ML estimates for real and hypothetical materials

AgCe3Cs3Se8 [Pnma] by ML-r²SCAN and r²SCAN+rVV10 → clamped-ion dielectric permittivity ε(∞) 7.16
monoclinic BiSe$_{2}$(100) covered by tetragonal Si$_{3}$Ge(112) [diamond structure (110)] by ML-r²SCAN+rVV10 with HSE06 band edges → valence band discontinuity ΔE$_{v}$ (positive if higher in Si$_{3}$Ge) 0.11 eV